crystal; symmetry; theory; ε_inf
RbLuSe2O6; No. 176; ML-hybrid DFT (HSE06); 2.80
Li7SbO6; No. 146; ML-hybrid DFT (HSE06); 2.92
chromium oxide CrO3; No. 62; ML-r²SCANh; 4.09
Fe2Nb3Ti6TaO24; No. 2; ML-hybrid DFT (HSE06); 5.41